Values estimated by a neural network for possibly hypothetical materials (not first-principles results)

We ran ML-r²SCAN on ThSc$_2$Ge$_6$Se (I$\bar{4}$m2) and found that its heat of formation is -0.70 eV per atom. We ran ML-HSE06 on scheelite-type PrVO$_4$ and found that its electronic contribution to the dielectric constant is 4.21. We ran ML-r²SCAN on LiAlB$_9$C$_2$ (Pccm) (remark: without LO-TO splitting) and found that its highest optical phonon frequency at Γ is 1274 cm^-1. When Tl$_2$AlTe$_3$O$_{12}$ (R$\bar{3}$m) is calculated with ML-HSE06, the predicted electronic band gap is 0.00 eV. When Mn$_3$N$_2$ (Pbam) is calculated with ML-HSE06, the predicted electronic band gap is 0.00 eV. When RbB$_5$O$_8$ (Fmm2) is calculated with ML-r²SCAN, the CBM effective mass is 0.60 m₀. We ran ML-r²SCAN on the (010) face of Ta$_3$HgN (Cmcm) and found that its surface formation energy is 1.47 J/m^2. We ran ML-r²SCAN on the (103) face of ScNi$_4$Al$_8$ (I4/mmm) and found that its surface formation energy is 1.91 J/m^2. We ran ML-r²SCAN on Al$_3$Pt/a-HfSiO$_4$, with 4.5 O/nm² at the interface (remark: a learned potential made the glass) and found that its W$_{sep}$ (unrelaxed) is 1.96 J/m^2. We ran ML-RPBE on the (110) face of Fe$_{11}$Sn$_5$ (Pm$\bar{3}$m) and found that its DFT (RPBE) adsorption energy for H* is -0.61 eV. We ran ML-r²SCAN+rVV10 on the CaMg$_2$As$_2$(0001) [P$\bar{3}$m1]/KSmS$_2$(0001) [R$\bar{3}$m] interface (remark: this method failed a lab check) and found that its work of interfacial separation is 0.27 J/m^2. When TiIr$_3$B$_2$ (P6/mmm) is calculated with ML-r²SCAN, the bulk modulus B$_0$ is 305 GPa. When amorphous Ge$_4$Te$_4$Se$_{18}$S$_{74}$ (at.%) is calculated with ML-r²SCAN+rVV10 (remark: a learned potential made the glass), the material density is 2.67 g/cc. When ZrCl$_2$(0001) [R3m] contacted by ScPd$_3$(110) [Pm$\bar{3}$m] is calculated with ML-r²SCAN+rVV10 with HSE06 band edges (remark: this method failed a lab check), the Schottky barrier to the conduction band is 0.65 eV. We ran ML-r²SCAN+rVV10 with HSE06 band edges on the BP(100) [F$\bar{4}$3m]/BaTiO$_3$(110) [P4mm] interface and found that its VBO (BP − BaTiO$_3$) is 2.82 eV. We ran ML-PBEsol on the (023) face of Sc$_4$SiN$_2$ (Cmcm) and found that its work function Φ is 3.16 eV. We ran ML-HSE06 on amorphous Ga34Si13Se53 (remark: a learned potential made the glass) and found that its predicted E$_{gap}$ (excl. tail states) is 2.51 eV. We ran ML-r²SCAN on rhodium containing dissolved boron at 550 kelvin and found that its grain boundary segregation free energy is -1.20 eV. We ran ML-r²SCAN+rVV10 on CsMgBr3 (Pm-3m) and found that its heat of formation is -1.87 eV per atom. We ran ML-HSE06 on Al replacing Mg in MgIn$_3$SnP$_5$ (C222$_1$) (remark: further charges may be stable) and found that its ε(+/0) − E$_v$ is 1.63 eV. We ran ML-r²SCAN+rVV10 on Y$_2$Cl$_3$ (C2/m) and found that its CBM effective mass is 1.87 m₀. When copper containing dissolved magnesium at 600 kelvin is calculated with ML-r²SCAN, the grain boundary segregation free energy is -0.46 eV. We ran ML-DD-RSH-CAM on O vacancy in YCaO2At (P-1) (remark: further charges may be stable) and found that its ε(0/-) − E$_v$ is 4.57 eV. We ran ML-r²SCAN on MgCu(SO$_4$)$_2$ (P1) and found that its hole effective mass is 9.5 m₀.